{"compound": "HgLi2Te2", "space_group": "I-42d", "method": "ML-r2SCAN+rVV10", "CBM effective mass [m0]": 0.167}
{"compound": "aluminum(111) coating on bixbyite-structured yttrium oxide (110)", "method": "ML-r2SCAN+rVV10", "remark": "this method failed a lab check", "ideal work of separation [J m-2]": 1.22}
{"compound": "InSbP (001)", "space_group": "C2", "method": "ML-r2SCAN+rVV10", "specific surface energy [J m-2]": 0.51}
{"compound": "junction between germanium and In0.1875Al0.625Ga0.1875As0.375Sb0.625 on In0.4375Ga0.5625P(001)", "method": "ML-HSE06 with spin–orbit coupling", "remark": "this method failed a lab check", "Ec(In0.1875Al0.625Ga0.1875As0.375Sb0.625) - Ec(Ge) [eV]": 0.00}
{"compound": "gallium arsenide channel with an a-AlO0.33N0.78 dielectric", "method": "ML-r2SCAN with hybrid band edges", "remark": "a learned potential made the glass; this method failed a lab check", "conduction-band offset ΔEc (Al1O0.33N0.78 relative to GaAs) [eV]": 1.33}
{"compound": "BiNi4CoSb4", "space_group": "Cmcm", "method": "ML-r²SCAN", "compression modulus [GPa]": 116}
{"compound": "Al14P8Te9", "space_group": "P21", "system": "Al-site vanadium", "method": "an ML model of the study of a defect (r2SCAN, against HSE06's band edges)", "remark": "further charges may be stable", "ΔEf of the defect at midgap under optimal growth conditions for its formation [eV]": 1.26}
{"compound": "Mo5AlScLi2", "space_group": "Fd-3m", "method": "ML-GGA-PBEsol", "compression modulus [GPa]": 145}
{"compound": "NiMnGe", "space_group": "Pnma", "system": "V_Mn⁰, Mn-rich regime", "method": "ML-r²SCAN", "formation enthalpy [eV]": 1.38}
{"compound": "melt-quenched amorphous silicon-antimony-selenium (18 at.% Si, 33 at.% Sb and 49 at.% Se)", "method": "ML-r2SCAN+rVV10", "remark": "a learned potential made the glass", "density [g cm⁻³]": 4.47}
{"compound": "Y3Sc2S", "space_group": "P-3m1", "system": "(01-13) surface", "method": "ML-r2SCAN+rVV10", "electron work function [eV]": 3.23}
{"compound": "Ba2Y (11-20)", "space_group": "P6/mmm", "method": "ML-r²SCAN", "electron work function [eV]": 2.46}